Estimated by a model fitted to DFT

Q: What does ML-predicted HSE give for the Ga_i-Mo_Ga associate in beta-Ga2O3 (remark: shallow levels aren't counted)?
A: The transition level above valence band (+5/+4) is 1.17 eV.

Task: estimate the surrogate HSE result for the La_Al-C_O associate in θ-Al2O3 (remark: shallow levels aren't counted).
Answer: transition level above valence band (+3/+2) 1.6 eV

Task: estimate the surrogate HSE result for the Vac_O-Nb_Hf associate in polar orthorhombic HfO2 (Pca2_1, orthorhombic) (remark: shallow levels aren't counted).
Answer: transition level above valence band (-1/-2) 5.11 eV

Q: What does ML-estimated HSE give for the Cr_i-Cl_i associate in hexagonal La2O3 (remark: shallow levels aren't counted)?
A: The transition level above valence band (+2/+1) is 2.36 eV.

Task: estimate the ML-predicted HSE result for the O_i-Co_i associate in ordered Hf0.5Zr0.5O2 (Pc, monoclinic) (modeled as an ordered alloy) (remark: shallow levels aren't counted).
Answer: transition level above valence band (0/-1) 3.14 eV

Q: What does ML-estimated HSE give for the Li_i-F_Si associate in Si (remark: shallow levels aren't counted)?
A: The transition level above valence band (+1/0) is 0.46 eV.

Q: What does surrogate HSE give for the Ga_i-Ga_i associate in GaN (remark: shallow levels aren't counted)?
A: The transition level above valence band (+4/+2) is 1.23 eV.

Task: estimate the ML-HSE result for the B_Al-Al_N associate in AlN (remark: shallow levels aren't counted).
Answer: transition level above valence band (+4/+2) 1.9 eV